crystal; space group; method; result
I4/mmm Pt2Si(112) on Pnnm RuSb2(110), fit 2; -; ML-r2SCAN+rVV10; interfacial dipole energy 0.9 eV
BaCd₂PbSe₄; P2/m, monoclinic; ML-r2SCAN shifted to the HSE06 gap + SOC; E_onset (direct absorption, α = 10/μm) 2.2 eV
Nb8Ga8PdRu8Rh7; I-4m2; ML-r²SCAN; absorptance averaged over the solar spectrum in the opaque limit 45 %
Al₂Zn₄Zr₃; C2/m, monoclinic; ML-r²SCAN; optical dielectric constant (imaginary part, 633 nm) 17
Hg₃P₂Se₉Zn₃; Cc, monoclinic; ML-r2SCAN+rVV10 and r2SCAN; largest longitudinal piezoelectric voltage constant 52 mV m/N
hexagonal WS₂(0001)/cubic Rb₂TeCl₆(111) interface; -; ML-r2SCAN+rVV10 with HSE06 band edges; conduction band step from Rb₂TeCl₆ to WS₂ -0.4 eV
CaHO2; Cmmm; ML-r²SCAN; phonon free energy F_ph(50 K) 121 meV/atom
ScHfNiCu; F-43m; ML-r²SCAN; reflectance at the dip minimum 33 %
CaCuY2; Cmcm; ML-r²SCAN; elastic stiffness constant C12 24 GPa
Br₃₂Ca₃Cd₉Sr₄; Amm2, orthorhombic; ML-r2SCAN+rVV10; phonon free energy F_ph(1000 K) -532 meV/atom
F₈HgLiNaTh; I-4, tetragonal; ML-r2SCAN shifted to the HSE06 gap; ordinary-ray index of refraction at a wavelength of 589 nm 1.6
Al₃Ca₃Ge₆La₅Pd₁₆; Cmce, orthorhombic; ML-r²SCAN; reflectance at 450 nm 45 %